Estimated by a model fitted to DFT

## hexagonal nickel antimonide (0001) grown on bcc potassium (111)
estimated r2SCAN+rVV10 results
work of separation: 1 J/m²

## orthorhombic ruthenium diboride (001) grown on orthorhombic platinum monogermanide (001)
estimated r2SCAN+rVV10 results
work of separation: 2.9 J/m²

## orthorhombic Cu3Sn (001) grown on tetragonal titanium aluminide (001)
estimated r2SCAN+rVV10 results
work of separation: 3.6 J/m²

## hexagonal zinc oxide (11-20) grown on orthorhombic antiperovskite Ba3GeO (010)
estimated r2SCAN+rVV10 results
work of separation: 1.3 J/m²

## β′-TaRu (101) grown on C49 zirconium disilicide (021)
estimated r2SCAN+rVV10 results
work of separation: 3.7 J/m²

## orthorhombic Nb2B3 (010) grown on cubic potassium bromide (110)
estimated r2SCAN+rVV10 results
remark: this method failed a lab check: work of separation
work of separation: 0.5 J/m²

## cubic YZn (110) grown on fcc gold (110)
estimated r2SCAN+rVV10 results
work of separation: 3.2 J/m²

## CsCl-type TmTl (111) grown on hexagonal YCu5 (0001)
estimated r2SCAN+rVV10 results
work of separation: 2.8 J/m²

## orthorhombic Zr3AlN (001) grown on cubic barium magnesium tungstate (100)
estimated r2SCAN+rVV10 results
remark: this method failed a lab check: work of separation
work of separation: 2.6 J/m²

## tetragonal MnIr (112) grown on cubic cadmium selenide (110)
estimated r2SCAN+rVV10 results
remark: this method failed a lab check: work of separation
work of separation: 1.7 J/m²

## orthorhombic Y3Ge4 (001) grown on cubic TiRu (111)
estimated r2SCAN+rVV10 results
work of separation: 3.6 J/m²

## aluminum (111)/barium fluoride (110) interface
estimated r2SCAN+rVV10 results
remark: this method failed a lab check: a work of adhesion's change between two substrates
work of separation: 0.4 J/m²

## orthorhombic Sr3Sn2O7 (100) grown on defect chalcopyrite zinc aluminum selenide (100)
estimated r2SCAN+rVV10 results
work of separation: 0.3 J/m²

## Pnma ZrPtGe(001) on P4/mmm CuAu(110)
estimated r2SCAN+rVV10 results
work of separation: 3.2 J/m²

## P63/mmc Er(0001) on Im-3m Ta(110)
estimated r2SCAN+rVV10 results
work of separation: 3.4 J/m²

## cubic zinc aluminate (100) grown on tetragonal BaZrN2 (001)
estimated r2SCAN+rVV10 results
work of separation: 2 J/m²